At the ML-r²SCAN level, copper(I) phosphate (Cu₃PO₄) in P3̄m1 shows an E_form of -1.24 eV per atom.